# Properties predicted by machine learning for real and hypothetical materials (not first-principles results)

When Ca₂Pt₃As in R3̄m is calculated with ML-r²SCAN, the formation energy is -1.0 eV per atom.
When Ra₅PS₃ in P2₁/m is calculated with ML-r2SCAN+rVV10, the formation energy is -1.8 eV per atom.
When LaSe₂ (lanthanum diselenide) in P3̄m1 is calculated with ML-LDA, the formation energy is -1.5 eV per atom.
When HgCrSnO₄ in C2/m is calculated with ML-r2SCAN+rVV10, the formation energy is -1.7 eV per atom.
We ran ML-r²SCAN on NbTiCu₂Si₂ in C2 and found that its formation energy is -0.5 eV per atom.
We ran ML-r2SCAN+rVV10 on H8C8SN3 in C2/c and found that its formation energy is 0.0 eV per atom.
We ran ML-r2SCANh on Sc27SiN26 in Fm-3m and found that its formation energy is -2.1 eV per atom.
We ran ML-r²SCAN on CaGa2O4 in Ama2 and found that its formation energy is -2.4 eV per atom.
When YMg3Zn8 in R3m is calculated with ML-r²SCAN, the formation energy is -0.2 eV per atom.
We ran ML-r²SCAN on Ag₁₈Ge₈Au₅ in P3₂21 and found that its formation energy is 0.1 eV per atom.
When Ca6Mg9Al3Cu2Ag4 in C2/c is calculated with ML-r²SCAN, the formation energy is -0.2 eV per atom.
We ran ML-r²SCAN on Pd₄Co₃Mg₂ in C2/m and found that its formation energy is -0.2 eV per atom.
We ran ML-vdW-DF-cx on NaBi3Rh3S8 in R-3m and found that its formation energy is -0.5 eV per atom.
We ran ML-r2SCAN+rVV10 on Sr3Pd in Cmcm and found that its formation energy is -0.3 eV per atom.
We ran ML-r²SCAN on Ba₂Zn₃Al₂ in C2/m and found that its formation energy is -0.2 eV per atom.
We ran ML-r2SCAN+rVV10 on K2Np2PuSe6 in C2/m and found that its formation energy is -1.8 eV per atom.
When Sr₂ScCrRh₆ in C2/m is calculated with ML-r2SCAN+U, the formation energy is -0.4 eV per atom.
We ran ML-r²SCAN on CaSnV₂O₈ in C2 and found that its formation energy is -2.5 eV per atom.
We ran ML-r²SCAN on Au₄In₃Ge in Pmm2 and found that its formation energy is -0.1 eV per atom.
We ran ML-r²SCAN on CaAgAs₈Pd₁₂ in C2/m and found that its formation energy is -0.4 eV per atom.
When Mg₂ZrCu₃ in P4/mmm is calculated with ML-r²SCAN, the formation energy is -0.1 eV per atom.
When Sr7Ti4O15 in I4/mmm is calculated with ML-r2SCAN+U, the formation energy is -3.4 eV per atom.
We ran ML-r²SCAN on RhPd₅Au₄ in P4/mmm and found that its formation energy is 0.0 eV per atom.
We ran ML-r2SCAN+rVV10 on CrNb₄V₂GeO₂₀ in P2 and found that its formation energy is -2.5 eV per atom.